Task: estimate the ML-r2SCAN shifted to the HSE06 gap result for BaNb$_{2}$O$_{3}$(PO$_{4}$)$_{2}$ (C2/c).
Answer: birefringence at 589 nm 0.049

Task: estimate the ML-r2SCAN shifted to the HSE06 gap result for BaCu$_{2}$GeSe$_{4}$ (P3$_{1}$21).
Answer: birefringence at 589 nm 0.073

Q: What does ML-r2SCAN+rVV10 shifted to the HSE06 gap give for YCuTeSe (P2$_{1}$/c)?
A: The birefringence at 589 nm is 0.46.

Q: What does ML-r2SCAN shifted to the HSE06 gap give for SnPF$_{6}$ (P$\bar{3}$1c)?
A: The birefringence at 589 nm is 0.0216.

Q: What does ML-r2SCAN+U shifted to the HSE06 gap give for Sr2La3Cr3Ti2O15 (Cmmm)?
A: The birefringence at 589 nm is 0.033.

Task: estimate the ML-r2SCAN+U shifted to the HSE06 gap result for Li$_{5}$Fe(PO$_{4}$)$_{2}$F$_{2}$ (P2$_{1}$/c).
Answer: birefringence at 589 nm 0.038

Q: What does ML-r2SCAN+rVV10 shifted to the HSE06 gap give for CsSbAs (Fmmm)?
A: The birefringence at 589 nm is 1.02.

Q: What does ML-r2SCAN shifted to the HSE06 gap give for ScNaF4 (P4/mmm)?
A: The birefringence at 589 nm is 0.026.

Task: estimate the ML-r2SCAN shifted to the HSE06 gap result for HfTi$_{2}$Cu$_{2}$PbS$_{8}$ (C222$_{1}$).
Answer: birefringence at 589 nm 0.48

Task: estimate the ML-r2SCAN+rVV10 shifted to the HSE06 gap result for C22H26N4O4 (P-1).
Answer: birefringence at 589 nm 0.49

Q: What does ML-r2SCAN shifted to the HSE06 gap give for KNaPaTlF$_{8}$ (I$\bar{4}$m2)?
A: The birefringence at 589 nm is 0.0090.

Q: What does ML-r2SCAN+rVV10 shifted to the HSE06 gap give for C$_{3}$H$_{12}$GaP (P2$_{1}$/m)?
A: The birefringence at 589 nm is 0.037.

Q: What does ML-r2SCAN+rVV10 shifted to the HSE06 gap give for Fr5SbAsCl2 (R3)?
A: The birefringence at 589 nm is 0.38.

Task: estimate the ML-r2SCAN shifted to the HSE06 gap result for HgNbF6 (P42/mcm).
Answer: birefringence at 589 nm 0.067

Task: estimate the ML-r2SCAN shifted to the HSE06 gap result for C$_{14}$H$_{26}$N$_{2}$O$_{8}$ (C2).
Answer: birefringence at 589 nm 0.078

Q: What does ML-r2SCAN shifted to the HSE06 gap + SOC give for La$_{3}$SbN$_{2}$ (Pmmn)?
A: The birefringence at 589 nm is 0.38.

Task: estimate the ML-r2SCAN+U shifted to the HSE06 gap result for Rb$_{3}$Co$_{2}$PaO$_{6}$ (C2/m).
Answer: birefringence at 589 nm 0.099

Q: What does ML-r2SCAN shifted to the HSE06 gap give for CoMg2MnH8 (P-3m1)?
A: The birefringence at 589 nm is 0.158.

Task: estimate the ML-r2SCAN shifted to the HSE06 gap result for Cs$_{2}$VBrF$_{8}$ (Immm).
Answer: birefringence at 589 nm 0.181

Q: What does ML-r2SCAN shifted to the HSE06 gap + SOC give for Bi$_{3}$GaSe$_{6}$ (Cmc2$_{1}$)?
A: The birefringence at 589 nm is 0.29.

Task: estimate the ML-r2SCAN shifted to the HSE06 gap result for Al$_{9}$O$_{12}$(AsO$_{4}$) (P2$_{1}$).
Answer: birefringence at 589 nm 0.0135

Q: What does ML-r2SCAN+U shifted to the HSE06 gap give for Ba$_{2}$CaSiGeO$_{7}$ (P$\bar{1}$)?
A: The birefringence at 589 nm is 0.0243.

Task: estimate the ML-r2SCAN shifted to the HSE06 gap result for AgYbMo$_{2}$O$_{8}$ (Pbcn).
Answer: birefringence at 589 nm 0.071

Task: estimate the ML-r2SCAN+rVV10 shifted to the HSE06 gap result for NaPbBr$_{2}$Cl (Cmcm).
Answer: birefringence at 589 nm 0.084